1. Al2SrGeO6 [#15]: ML-r²SCAN F_vib including zero-point energy at 600 K -29 meV/atom
2. AgPS3 [#12]: ML-r2SCAN+rVV10 F_vib including zero-point energy at 600 K -140 meV/atom
3. Sc4CoZnO8 [#216]: ML-r2SCAN+U F_vib including zero-point energy at 600 K -36 meV/atom
4. Ba7MgO8 [#156]: ML-r²SCAN F_vib including zero-point energy at 600 K -150 meV/atom
5. Rb3SO4F [#140]: ML-r²SCAN F_vib including zero-point energy at 600 K -115 meV/atom
6. WMgAlNaO6 [#4]: ML-r²SCAN F_vib including zero-point energy at 600 K -21 meV/atom
7. MoFr2O4 [#70]: ML-r²SCAN F_vib including zero-point energy at 600 K -158 meV/atom
8. Rb2S [#129]: ML-r2SCAN+rVV10 F_vib including zero-point energy at 600 K -247 meV/atom
9. Ga2NiSc [#63]: ML-r²SCAN F_vib including zero-point energy at 600 K -140 meV/atom
10. Ta2SrO8 [#12]: ML-r²SCAN F_vib including zero-point energy at 600 K -64 meV/atom
11. Ti3NiS6 [#163]: ML-r²SCAN F_vib including zero-point energy at 600 K -101 meV/atom
12. Ga10CoO16 [#36]: ML-r²SCAN F_vib including zero-point energy at 600 K -30 meV/atom